Rough figures, taken from calculations and perturbed at random

approximate hybrid DFT (HSE06) run on wurtzite GaN in P63mc, Al on Ga's site next to interstitial Be finished: pairing energy (energy released on pairing) for Al_Ga⁰ + Beᵢ⁺² → (Al_Ga–Beᵢ)⁺² = -0.25 eV
approximate hybrid DFT (HSE06) run on monoclinic HfO₂ in P2₁/c, substitutional Ca impurity at the Hf site complexed with a substitutional Si impurity at the Hf site (Ca_Hf–Si_Hf) finished: pairing energy (energy released on pairing) for Ca_Hf⁻² + Si_Hf⁰ → (Ca_Hf–Si_Hf)⁻² = 0.87 eV
approximate hybrid DFT (HSE06) run on ZrSiO4 in I41/amd, P on Si's site next to a vacancy of Si (remark: P_Si–v_Si can rearrange into a lower defect; v_Si can rearrange into a lower defect) finished: pairing energy (energy released on pairing) for P_Si⁺¹ + V_Si⁻⁴ → (P_Si–V_Si)⁻³ = 1.15 eV
approximate hybrid DFT (HSE06) run on C-type Sc₂O₃, substitutional Mg impurity at the Sc site complexed with a substitutional N impurity at the O site (Mg_Sc–N_O) (remark: Mg_Sc–N_O(+4) can rearrange into a lower defect; the host may rearrange around Mg_Sc–N_O(+4); the host may rearrange around Mg_Sc(+1)) finished: pairing energy (energy released on pairing) for Fermi level at the host's own trapped hole's level = 1.26 eV
approximate hybrid DFT (HSE06) run on 4H-SiC in P63mc, Si on C's site next to a vacancy of C (remark: Si_C–v_C can rearrange into a lower defect) finished: pairing energy (energy released on pairing) for neutral pair from neutral constituents = 1.46 eV
approximate hybrid DFT (HSE06) run on alpha-Al₂O₃ in R3̄c, substitutional Ga impurity at the Al site complexed with a substitutional Zn impurity at the Al site (Ga_Al–Zn_Al) (remark: some electrons of Ga_Al–Zn_Al(-3) may be the host's own; some electrons of Ga_Al(-2) may be the host's own) finished: pairing energy (energy released on pairing) for Ga_Al⁻² + Zn_Al⁻¹ → (Ga_Al–Zn_Al)⁻³ = -1.33 eV
approximate hybrid DFT (HSE06) run on m-ZrO₂, substitutional N impurity at the O site complexed with a substitutional Nb impurity at the Zr site (N_O–Nb_Zr) finished: pairing energy (energy released on pairing) for N_O⁻¹ + Nb_Zr⁺¹ → (N_O–Nb_Zr)⁰ = 1.13 eV
approximate hybrid DFT (HSE06) run on rhombohedral LaAlO₃, substitutional N impurity at the O site complexed with an Al vacancy (N_O–V_Al) (remark: N_O–v_Al(+5) may not be converged; the host may rearrange around v_Al(+2); a lower state of v_Al(+2) may be missing) finished: pairing energy (energy released on pairing) for N_O⁺³ + V_Al⁺² → (N_O–V_Al)⁺⁵ = 7.11 eV
approximate hybrid DFT (HSE06) run on beta-Ga2O3 in C2/m, Ca on Ga's site next to Si on Ga's site finished: pairing energy (energy released on pairing) for neutral pair from neutral constituents = 4.17 eV
approximate hybrid DFT (HSE06) run on HfZrO₄ in Pc, substitutional La impurity at the Hf site complexed with a substitutional W impurity at the Hf site (La_Hf–W_Hf), ordered mixed crystal finished: pairing energy (energy released on pairing) for La_Hf⁻¹ + W_Hf⁺¹ → (La_Hf–W_Hf)⁰ = -0.24 eV
approximate hybrid DFT (HSE06) run on 3C-GaP, substitutional S impurity at the P site complexed with interstitial H (S_P–Hᵢ) finished: pairing energy (energy released on pairing) for S_P⁺¹ + Hᵢ⁻¹ → (S_P–Hᵢ)⁰ = 1.08 eV
approximate hybrid DFT (HSE06) run on wurtzite BeO in P6₃mc, substitutional F impurity at the O site complexed with an O vacancy (F_O–V_O) finished: pairing energy (energy released on pairing) for neutral pair from neutral constituents = 1.17 eV
approximate hybrid DFT (HSE06) run on rutile SnO2 in P42/mnm, F on O's site next to F on O's site finished: pairing energy (energy released on pairing) for F_O⁺¹ + F_O⁺¹ → (F_O–F_O)⁺² = -0.48 eV
approximate hybrid DFT (HSE06) run on 2H-WSe₂, substitutional O impurity at the Se site complexed with a substitutional P impurity at the Se site (O_Se–P_Se) finished: pairing energy (energy released on pairing) for O_Se⁰ + P_Se⁻¹ → (O_Se–P_Se)⁻¹ = 0.22 eV
approximate hybrid DFT (HSE06) run on beta-Si₃N₄, interstitial O complexed with interstitial O (Oᵢ–Oᵢ) (remark: O_i–O_i(-4) may not be converged; O_i–O_i can rearrange into a lower defect; the host may rearrange around O_i(-2)) finished: pairing energy (energy released on pairing) for Oᵢ⁻² + Oᵢ⁻² → (Oᵢ–Oᵢ)⁻⁴ = -1.67 eV
approximate hybrid DFT (HSE06) run on MgO in Fm-3m, Li on Mg's site next to N on O's site finished: pairing energy (energy released on pairing) for Li_Mg⁰ + N_O⁺³ → (Li_Mg–N_O)⁺³ = 3.65 eV